Estimates, from a fitted model

ML-estimated highest optical mode frequency [cm⁻¹]:
VAg(AsSe₃)₂ | 337
SnAs₂ | 220
Sb₃O₈ | 876
Eu2Pt2O7 | 645
Hg₀.₄₈Cd₀.₅₂Se | 191
Sb₂S₄O₁₃ | 1186
Sr₄Li₅CaF₁₅ (P6₃/mmc) | 493
Tb₃Si₂S₃Br₁₁ | 512